Estimates, from a fitted model

compound | ML-estimated highest phonon frequency ω_max [cm⁻¹]
SrRbF3 is 320
HgSb3I10 is 180
Y2O is 350
P-3m1 PdRbKN2 is 990
Pr2SrGe3O10 is 860
YB is 680
GaCs3BP3 is 980
MgGeP2 is 400
Co3TeO3Cl is 690
Gd0.9Dy0.1H3O3 is 3300
Cd2HgSe3 is 200
Rb2KIn0.96Ce0.04F6 is 500
MnMgPb2O6 is 670
YbLa2NaS5 is 340
CaIr0.77Rh0.23O3 is 680
CrCa8P5O22 is 1200